Neural-network predictions for real and hypothetical materials (not simulated directly)

We ran ML-r²SCAN with HSE06 band edges on MoB on GaP(110) (remark: this method failed a lab check) and found that its hole Schottky barrier is 1.1 eV. We ran ML-r²SCAN+U and HSE06 on SrNiF5 (P212121) and found that its maximum piezoelectric coupling k² for the thickness mode is 0.1 %. When GdCo12B6 (R-3m) is calculated with ML-r2SCAN, the total DOS at the Fermi energy is 0.56 per eV per atom. When Zn<sub>2</sub>Na<sub>2</sub>Si<sub>2</sub>O<sub>7</sub> (Ama2, No. 40) (at 300 K) is calculated with ML-r2SCAN, the C<sub>V</sub>/V is 2.4 MJ/(m³ K).